{"formula": "Pd2Si on Ga2AsSb(001)", "xc": "ML-r²SCAN", "interface energy [J/m²]": 0.72}
{"formula": "ZrC on ZnSe(110)", "xc": "ML-r²SCAN", "interface energy [J/m²]": 0.10}